* Y12Sc6Ga5Te10SeS2 in I4mm, (110) surface: ML-r²SCAN+rVV10 workfunction 3.31 eV